Properties predicted by machine learning for known or invented materials:

[ML-RPBE] Ni5Ge10Pd3Au2 (Pmc21), (010) surface: adsorption energy of O by RPBE = 1.0 eV
[ML-r²SCAN] PdNi (R-3m, no. 166), (01-12) surface plane: adsorption energy of H by r2SCAN = -0.5 eV
[an ML model of the study of adsorption in HSE06 (starting from r²SCAN's structures)] Y3NiZn3Ge2 (P-62m, no. 189), (21-30) surface plane: adsorption energy of H by HSE06 = -0.9 eV
[ML-RPBE] Co4AsTe4 (Pbam), (101) surface: adsorption energy of CO by RPBE = -1.1 eV
[an ML model of the study of adsorption in HSE06+D4 (starting from r²SCAN+rVV10's structures)] Ba2Pa4Cu6I3 (P-6m2, no. 187), (0001) surface plane: adsorption energy of CH3 by HSE06+D4 = 0.3 eV
[ML-RPBE] VRh2Pt6 (C2/m, no. 12), (20-1) surface plane: adsorption energy of O by RPBE = 0.3 eV
[an ML model of the study of adsorption in HSE06 (starting from r²SCAN's structures)] RaV2SeO5 (P-1, no. 2), (100) surface plane: adsorption energy of H by HSE06 = -0.4 eV
[ML-RPBE] Sc4Te3O (R-3m, no. 166), (01-18) surface plane: adsorption energy of OH by RPBE = -1.8 eV
[ML-RPBE] ZrPd5Si (P4/mmm), (001) surface: adsorption energy of CO by RPBE = -0.9 eV
[an ML model of the study of adsorption in HSE06 (starting from r²SCAN+rVV10's structures)] BaAu5In3 (Cmcm, no. 63), (010) surface plane: adsorption energy of S by HSE06 = -0.9 eV
[an ML model of the study of adsorption in HSE06+D4 (starting from r²SCAN+rVV10's structures)] Ru9Ni2Si26 (P-3m1, no. 164), (0001) surface plane: adsorption energy of O by HSE06+D4 = -0.1 eV
[an ML model of the study of adsorption in HSE06+D4 (starting from r²SCAN's structures)] Mg2Ir5InB2 (P4/mbm), (110) surface: adsorption energy of N by HSE06+D4 = -0.5 eV
[ML-r²SCAN] V2CoNi9 (P4/mmm, no. 123), (111) surface plane: adsorption energy of N by r2SCAN = -1.1 eV
[ML-RPBE] LaSb2 (C2/c, no. 15), (010) surface plane: adsorption energy of H by RPBE = 0.1 eV
[ML-r²SCAN] Ca2Ni3Bi2Pd9 (R3), (0001) surface: adsorption energy of OH by r2SCAN = -0.7 eV
[ML-RPBE] La4MnGa5Co (P4/nmm, no. 129), (102) surface plane: adsorption energy of H by RPBE = -0.6 eV
[ML-RPBE] CsNb3Te8 (Pnma, no. 62), (001) surface plane: adsorption energy of H by RPBE = 0.4 eV
[ML-RPBE] C2H7AsO2 (Pm, no. 6), (001) surface plane: adsorption energy of H by RPBE = 1.1 eV
[ML-RPBE] ZrTiGe (P4/nmm, no. 129), (111) surface plane: adsorption energy of H by RPBE = -1.1 eV
[ML-RPBE] PtRu7O16 (Immm, no. 71), (100) surface plane: adsorption energy of CO by RPBE = -1.3 eV
[ML-RPBE] TiMnPt2 (P4_2/nnm, no. 134), (210) surface plane: adsorption energy of O by RPBE = -1.3 eV
[ML-r²SCAN] YNiGe2 (Cmcm, no. 63), (131) surface plane: adsorption energy of H by r2SCAN = -0.1 eV
[an ML model of the study of adsorption in HSE06 (starting from r²SCAN's structures)] ZnMo2O7 (P2_1/c, no. 14), (001) surface plane: adsorption energy of F by HSE06 = 2.3 eV
[an ML model of the study of adsorption in HSE06+D4 (starting from r²SCAN+rVV10's structures)] Cd3ZnTe4 (I-42m, no. 121), (001) surface plane: adsorption energy of S by HSE06+D4 = 0.6 eV
[ML-r²SCAN] Ba3Mg (P4/mmm, no. 123), (001) surface plane: adsorption energy of CO by r2SCAN = -1.6 eV
[ML-RPBE] Ca3Mg5TaInO12 (P2_1/c, no. 14), (120) surface plane: adsorption energy of O by RPBE = 1.8 eV
[ML-RPBE] Fe3CoIr2 (Cmmm, no. 65), (100) surface plane: adsorption energy of CO by RPBE = -1.7 eV
[ML-RPBE] BaW6Se8 (R-3, no. 148), (10-11) surface plane: adsorption energy of O by RPBE = 0.4 eV
[ML-RPBE] Sc5Bi2 (Pnma, no. 62), (101) surface plane: adsorption energy of Cl by RPBE = -3.0 eV
[ML-RPBE] Pt3Ir2Si4 (P-3m1), (0001) surface: adsorption energy of CO by RPBE = -0.7 eV
[ML-RPBE] GaAgY4 (P4/mmm), (101) surface: adsorption energy of N by RPBE = -2.6 eV
[ML-RPBE] Cr13In16 (I-43m, no. 217), (110) surface plane: adsorption energy of H by RPBE = -0.3 eV